Approximate values from a learned model for possibly hypothetical materials

We ran ML-DFT-r2SCAN on GaIr5Au2 (space group Cm) and found that its bulk modulus is 252 GPa.